Estimates for ideal, clean interfaces

1. hexagonal PtSb(10-11) grown on orthorhombic ZrTe$_{5}$(010): ML-estimated r²SCAN+rVV10 separation work 0.84 J/m^2
2. Pm-3m LuPd(100) on C2/m AlNbO4(001): ML-estimated r²SCAN+rVV10 (remark: this method failed a lab check: work of separation) separation work 2.01 J/m^2
3. bcc V(110) grown on hexagonal Mg(10-11): ML-estimated r²SCAN+rVV10 separation work 2.63 J/m^2
4. cubic ZnSe(110) grown on cubic GaN(110): ML-estimated r²SCAN+rVV10 separation work 0.79 J/m^2
5. P63/mmc Be(0001) on Pm-3m PrMg(111): ML-estimated r²SCAN+rVV10 separation work 2.31 J/m^2
6. fluorite-type NiSi$_{2}$(110) grown on cubic MgPd(110): ML-estimated r²SCAN+rVV10 separation work 2.58 J/m^2
7. tetragonal Zr$_{3}$Te(101) grown on hexagonal WSe$_{2}$(0001): ML-estimated r²SCAN+rVV10 (remark: this method failed a lab check: work of separation) separation work 0.83 J/m^2
8. fcc Cu(110) grown on bcc Li(111): ML-estimated r²SCAN+rVV10 separation work 2.3 J/m^2